Note: every value here is a machine-learned estimate of the named method's result; none was calculated or measured. Some random noise has been added.

Applied to interstitial hafnium trapped by a vacancy whose nearest neighbours include one C in Si, surrogate HSE06 gives the neutral-interstitial binding energy as about 4.75 eV.
Checked the surrogate HSE06 binding energy (positive if they attract) (between neutral defects) for a substitutional Fe impurity adjacent to a substitutional H impurity (Fe_{Si}–H_{Si}) in diamond cubic silicon (Fd-3m) and got 1.8 eV.
[surrogate HSE06] The pair binding energy (neutral pair from neutral constituents, positive if bound) for In on Zr's site next to interstitial Co in HfZrO4 (Pc, an ordered alloy) is 4.8 eV.
The value we adopt for the surrogate HSE06 binding energy (positive if they attract) (between neutral defects) of Co in an interstitial position complexed with C in an interstitial position in germanium (Ge) is 1.79 eV.
The surrogate r²SCAN+rVV10 prediction for the separation energy per unit area (after relaxation, impurity kept on the side that minimizes the energy) of the interface between Pd(111) and rutile-type SnO2(110) containing 14.0 oxygen atoms per square nanometre (remark: this method failed a lab check: a work of adhesion's change between two substrates) is 1.10 J/m².
Here the pairing energy (neutral defects, positive if bound) for Be on Zr's site next to interstitial Ta in monoclinic ZrO2 (P21/c) is given by surrogate HSE06 as about 8.5 eV.
The binding energy (positive if they attract) (between neutral defects) for a defect pair of a substitutional In impurity at the Ga site and a substitutional C impurity at the N site (InGa–CN) in wurtzite GaN, according to surrogate HSE06, is 0.4 eV.
Entry for S on Si's site next to interstitial Cu in zinc-blende SiGe (F-43m, an ordered alloy): surrogate HSE06 binding energy (positive if they attract) (between neutral defects) = 0.9 eV.
With surrogate r2SCAN, the dopant segregation energy for substitutional zinc at the boundary between Si(001) and a film of YGe (CrB type) (remark: an idealized interface) is -1.89 eV.
Method: surrogate HSE06; property: neutral-interstitial binding energy; structure: the defect in diamond cubic silicon (Fd-3m) made by adding interstitial chromium to the Te3V complex; value: 1.3 eV.
